Learned estimates of DFT results for known or invented materials (not first-principles results)

Pm-3m NdCd(110) on R-3m CuAlO2(01-12) / ML-r2SCAN+rVV10 with HSE06 band edges (remark: this method failed a lab check; 4f levels left out) / n-type barrier height: 1.10 eV
hexagonal CrSb (10-10)/hexagonal AlN (10-10) stack / ML-r2SCAN+rVV10 with HSE06 band edges (remark: this method failed a lab check) / n-type barrier height: 2.78 eV
cubic TiN (100)/tetragonal SnO2 (100) stack, fit 2 / ML-r2SCAN+rVV10 with HSE06 band edges (remark: this method failed a lab check) / n-type barrier height: -0.52 eV
Pm-3m RuAl(100) on R-3m LiRhO2(0001) / ML-r2SCAN+rVV10 with HSE06 band edges (remark: this method failed a lab check) / n-type barrier height: 1.04 eV
orthorhombic HfTe5 (010)/trigonal TiS2 (0001) stack / ML-r2SCAN+rVV10 with HSE06 band edges (remark: this method failed a lab check) / n-type barrier height: 0.22 eV
cubic LaZn (100)/orthorhombic LiB3O5 (100) stack / ML-r2SCAN+rVV10 with HSE06 band edges (remark: this method failed a lab check) / n-type barrier height: 2.47 eV
tetragonal VNi3 (001)/tetragonal ZnGa2S4 (100) stack / ML-r2SCAN+rVV10 with HSE06 band edges (remark: this method failed a lab check) / n-type barrier height: 1.79 eV
cubic ZrN (100)/cubic CdF2 (110) stack, fit 3 / ML-r2SCAN+rVV10 with HSE06 band edges (remark: this method failed a lab check) / n-type barrier height: 0.02 eV
tetragonal MnPt (110)/rhombohedral RbLuSe2 (11-20) stack, fit 2 / ML-r2SCAN+rVV10 with HSE06 band edges (remark: this method failed a lab check) / n-type barrier height: 1.02 eV
cubic Cu (100)/monoclinic SrAl4O7 (100) stack / ML-r2SCAN+rVV10 with HSE06 band edges (remark: this method failed a lab check) / n-type barrier height: 1.95 eV
orthorhombic Co2Si (001)/orthorhombic NaMgF3 (010) stack / ML-r2SCAN+rVV10 with HSE06 band edges (remark: this method failed a lab check) / n-type barrier height: 3.75 eV
cubic Cu (111)/cubic CaSe (100) stack / ML-r2SCAN+rVV10 with HSE06 band edges (remark: this method failed a lab check) / n-type barrier height: 0.81 eV